ML-DFT-HSE06 predicts that AcSc(BO3)2 in R-3, rhombohedral has an ion-clamped dielectric constant of 3.22.